cubic Ti7CrN8 (P-43m, No. 215)
functional: ML-r2SCAN meta-GGA
estimated energy gap: 0.00 eV

BaNiCrTe3 (P21/m)
functional: ML-r2SCAN+rVV10
estimated energy gap: 0.00 eV

trigonal Ca16Mg9Zn3O28 (P-31m, No. 162)
functional: ML-r2SCAN meta-GGA
estimated energy gap: 4.07 eV

rhombohedral Y2Zr5Sc3GeN9 (R3, No. 146)
functional: ML-r2SCAN meta-GGA
estimated energy gap: 0.00 eV

hexagonal TiMn2Rh (P63/mmc, No. 194)
functional: ML-r2SCAN meta-GGA
estimated energy gap: 0.00 eV

tetragonal ScPdPtCu (I-4m2, No. 119)
functional: ML-r2SCAN meta-GGA
estimated energy gap: 0.00 eV

orthorhombic CaBiInBr6 (C222, No. 21)
functional: ML-r2SCAN+rVV10
estimated energy gap: 2.34 eV

Sn2MgGe3Se (P4/nmm)
functional: ML-r2SCAN meta-GGA
estimated energy gap: 0.00 eV

monoclinic MgSr2TeO6 (P21/c, No. 14)
functional: ML-r2SCAN meta-GGA
estimated energy gap: 3.74 eV

Gd3O4 (C2/m)
functional: ML-DFT (PBEsol)
estimated energy gap: 0.26 eV

Sr3Np6Sc2Cr3N17 (P21/m)
functional: ML-r2SCAN meta-GGA
estimated energy gap: 0.00 eV

monoclinic SrEuBrClF2 (P21/m, No. 11)
functional: ML-r2SCAN+rVV10
estimated energy gap: 1.13 eV

LiFe7Rh4 (P-6m2)
functional: ML-r2SCAN meta-GGA
estimated energy gap: 0.00 eV

Hf2NbZn2 (C2/m)
functional: ML-r2SCAN meta-GGA
estimated energy gap: 0.00 eV

cubic Ru3As (Fm-3m, No. 225)
functional: ML-r2SCAN meta-GGA
estimated energy gap: 0.00 eV

tetragonal Na3(ClO4)(O2) (P-42m, No. 111)
functional: ML-r2SCAN meta-GGA
estimated energy gap: 1.72 eV